Surrogate-model predictions

ML-estimated HSE06 gives a nearest-neighbor pair of P on the Hf site and Ca in place of one Hf atom in polar orthorhombic HfO2 (Pca21) a binding energy of the complex formed via Ca_Hf(-2) + P_Hf(-3) → Ca_Hf–P_Hf(-5) of -0.44 eV.